Estimated by a model fitted to DFT

P42/mmc PtS(001) on Fm-3m SrO(100) by ML-predicted r2SCAN+rVV10 → work of separation (WoS) 0.52 J m⁻²
P-6m2 WN(10-10) on Fm-3m Co2MnGe(100) by ML-predicted r2SCAN+rVV10 → work of separation (WoS) 3.44 J m⁻²
P-3m1 Ta2C(0001) on Pm-3m Pd3Sn(111) by ML-predicted r2SCAN+rVV10 → work of separation (WoS) 4.29 J m⁻²
NbPd3 (101) on top of GdScO3 (110) by ML-predicted r2SCAN+rVV10 (remark: this method failed a lab check: work of separation) → work of separation (WoS) 2.51 J m⁻²
P213 RhSi(100) on Cmce Ga(100) by ML-predicted r2SCAN+rVV10 → work of separation (WoS) 1.91 J m⁻²
HoHg (100) on top of Zr3GeO8 (101) by ML-predicted r2SCAN+rVV10 (remark: this method failed a lab check: work of separation) → work of separation (WoS) 2.82 J m⁻²
TaAs (103) on top of Ca4Bi2O (001) by ML-predicted r2SCAN+rVV10 (remark: this method failed a lab check: work of separation) → work of separation (WoS) 0.77 J m⁻²
Ti (0001) on top of CsPbCl3 (100) by ML-predicted r2SCAN+rVV10 (remark: this method failed a lab check: work of separation) → work of separation (WoS) 2.14 J m⁻²
Cd (0001) on top of Ni3C (11-23) by ML-predicted r2SCAN+rVV10 → work of separation (WoS) 2.55 J m⁻²
ScTe (10-13) on top of Pt (110) by ML-predicted r2SCAN+rVV10 → work of separation (WoS) 4.22 J m⁻²
WN (10-12) on top of BaSnO3 (110) by ML-predicted r2SCAN+rVV10 (remark: this method failed a lab check: work of separation) → work of separation (WoS) 3.47 J m⁻²
PaIr3 (100) on top of PtCoO2 (01-12) by ML-predicted r2SCAN+rVV10 → work of separation (WoS) 3.29 J m⁻²
Ca(111) on VN(001) (rock salt structure) by ML-predicted r2SCAN+rVV10 (remark: this method has passed no lab check, and failed one on pairs that react) → interfacial cleavage energy 1.56 J m⁻²
NbRu (101) on top of LuNiSb (110) by ML-predicted r2SCAN+rVV10 (remark: this method failed a lab check: work of separation) → work of separation (WoS) 3.25 J m⁻²
Na2Se (111) on top of Ge4As2Te7 (0001) by ML-predicted r2SCAN+rVV10 → work of separation (WoS) 0.25 J m⁻²
HoTl (111) on top of CaCd2Sb2 (0001) by ML-predicted r2SCAN+rVV10 (remark: this method failed a lab check: work of separation) → work of separation (WoS) 1.58 J m⁻²